Q: What does an ML model of the study of a defect (r2SCAN+rVV10, against HSE06's band edges, with one trapped carrier's self-interaction removed) give for substitutional Si on the Ga site (SiGa) in ordered Ga0.25Al0.75Sb in P-43m, cubic (remark: further charges may be stable)?
A: The defect formation energy (DFE) with EF at the center of the band gap, under defect-favoring growth conditions is 0.64 eV.

Q: What does ML-r2SCAN+rVV10 with HSE06 band edges give for substitutional Al on the Ge site (AlGe) in TlNaGeSe4 in I-4, tetragonal (in the growth environment that most promotes this defect) (remark: further charges may be stable)?
A: The ΔHf (EF = E_VBM + Eg/2) is 0.39 eV.

Q: What does ML-r2SCAN+rVV10 with HSE06 band edges give for substitutional Mg on the In site (MgIn) in InGa2Sb3 in Cc, monoclinic (in the growth environment that most promotes this defect) (remark: further charges may be stable)?
A: The ΔHf (EF = E_VBM + Eg/2) is 0.27 eV.

Q: What does ML-r2SCAN with HSE06 band edges give for a Ga vacancy (VGa) in CuGa2O4 in P2_1/m, monoclinic (in the growth environment that most promotes this defect) (remark: further charges may be stable)?
A: The ΔHf (EF = E_VBM + Eg/2) is 3.35 eV.

Q: What does an ML model of the study of a defect (r2SCAN, against HSE06's band edges) give for Cu on Ge's site in SnGe7 in P-43m (remark: further charges may be stable)?
A: The defect formation energy (DFE) with EF at the center of the band gap, under defect-favoring growth conditions is 1.44 eV.

Task: estimate the ML-r2SCAN+rVV10 with HSE06 band edges result for substitutional Bi on the Hg site (BiHg) in HgIn4As4Se in R3m, rhombohedral (in the growth environment that most promotes this defect) (remark: further charges may be stable).
Answer: ΔHf (EF = E_VBM + Eg/2) 0.41 eV

Q: What does ML-r2SCAN with HSE06 band edges give for a Ra interstitial (Ra_i) in RaGaF5 in P2_12_12_1, orthorhombic (in the growth environment that most promotes this defect) (remark: further charges may be stable)?
A: The ΔHf (EF = E_VBM + Eg/2) is 2.74 eV.

Task: estimate the ML-r2SCAN with HSE06 band edges result for substitutional Sb on the S site (SbS) in MnTi(SO4)3 in R3c, rhombohedral (in the growth environment that most promotes this defect) (remark: further charges may be stable).
Answer: ΔHf (EF = E_VBM + Eg/2) 2.14 eV

Task: estimate the ML-r2SCAN+rVV10 with HSE06 band edges result for a Ca-on-Er antisite (CaEr) in CaEr2S4 in Pnma, orthorhombic (in the growth environment that most promotes this defect) (remark: further charges may be stable).
Answer: ΔHf (EF = E_VBM + Eg/2) 0.13 eV

Q: What does ML-r2SCAN with HSE06 band edges give for Mn on Ba's site in BaMn2GeS4 in P3121 (in the growth that favours it most) (remark: further charges may be stable)?
A: The ΔHf (EF = E_VBM + Eg/2) is 1.23 eV.

Task: estimate the ML-r2SCAN with HSE06 band edges result for substitutional F on the O site (FO) in BaAl4O7 in C2/c, monoclinic (in the growth environment that most promotes this defect) (remark: further charges may be stable).
Answer: ΔHf (EF = E_VBM + Eg/2) -0.18 eV

Task: estimate the ML-r2SCAN with HSE06 band edges result for substitutional Yb on the Na site (YbNa) in NaSbS2 in C2/c, monoclinic (in the growth environment that most promotes this defect) (remark: further charges may be stable).
Answer: ΔHf (EF = E_VBM + Eg/2) 0.53 eV